Machine-learning estimates, not calculations

formula & space group & system & theory & remark & result \\
\hline
alpha-quartz GeO$_{2}$ & #152 & ($\mathrm{V_{O}}$ + $\mathrm{Co_{i}}$) complex & estimated HSE06 & shallow levels aren't counted & transition level above valence band (+3/+2) 1.17 eV \\
ferroelectric orthorhombic HfO$_{2}$ & - & ($\mathrm{Ca_{Hf}}$ + $\mathrm{Y_{Hf}}$) complex & ML-predicted HSE06 & shallow levels aren't counted & transition level above valence band (0/-1) 0.89 eV \\
ZnO & - & ($\mathrm{Sc_{Zn}}$ + $\mathrm{V_{Zn}}$) complex & ML-predicted HSE06 & shallow levels aren't counted & transition level above valence band (0/-1) 0.69 eV \\
h-BN & #194 & ($\mathrm{Hf_{B}}$ + $\mathrm{N_{B}}$) complex & estimated HSE06 & shallow levels aren't counted & transition level above valence band (+1/0) 3.35 eV \\
AlAs & - & ($\mathrm{W_{Al}}$ + $\mathrm{Co_{i}}$) complex & ML-HSE06 & shallow levels aren't counted & transition level above valence band (+3/+2) 0.11 eV \\
α-Al2O3 & R-3c & S on O's site next to Se on O's site & ML-predicted HSE06 & shallow levels aren't counted & transition level above valence band (+1/0) 2.34 eV \\
4H-SiC & P63mc & Al on C's site next to interstitial F & ML-HSE06 & shallow levels aren't counted & transition level above valence band (-1/-2) 2.27 eV \\
rutile TiO2 & P42/mnm & Mg on Ti's site next to interstitial F & ML-HSE06 & shallow levels aren't counted & transition level above valence band (-2/-3) 0.87 eV \\
GaN & - & ($\mathrm{Mn_{Ga}}$ + $\mathrm{Cl_{i}}$) complex & surrogate HSE06 & shallow levels aren't counted & transition level above valence band (0/-1) 2.7 eV \\
diamond (C) & - & ($\mathrm{Be_{C}}$ + $\mathrm{Fe_{C}}$) complex & estimated HSE06 & shallow levels aren't counted & transition level above valence band (0/-1) 3.04 eV \\
monoclinic Ga$_{2}$O$_{3}$ & - & ($\mathrm{N_{i}}$ + $\mathrm{O_{i}}$) complex & surrogate HSE06 & shallow levels aren't counted & transition level above valence band (+2/+1) 1.18 eV \\
monoclinic ordered Hf$_{0.5}$Zr$_{0.5}$O$_{2}$ & #7 & ($\mathrm{Mg_{Hf}}$ + $\mathrm{Zn_{Zr}}$) complex, ordered alloy & ML-HSE06 & shallow levels aren't counted & transition level above valence band (-2/-4) 1.79 eV \\
bixbyite In$_{2}$O$_{3}$ & - & ($\mathrm{F_{O}}$ + $\mathrm{N_{i}}$) complex & ML-predicted HSE06 & shallow levels aren't counted & transition level above valence band (+3/+2) 0.92 eV \\
Si & - & ($\mathrm{Pd_{Si}}$ + $\mathrm{Cl_{i}}$) complex & ML-HSE06 & shallow levels aren't counted & transition level above valence band (0/-1) 0.98 eV \\
monoclinic ZrO2 & P21/c & Ca on Zr's site next to interstitial O & estimated HSE06 & shallow levels aren't counted & transition level above valence band (-2/-4) 2.89 eV \\
low quartz (SiO$_{2}$) & - & ($\mathrm{Ga_{Si}}$ + $\mathrm{H_{i}}$) complex & estimated HSE06 & shallow levels aren't counted & transition level above valence band (0/-2) 6.44 eV \\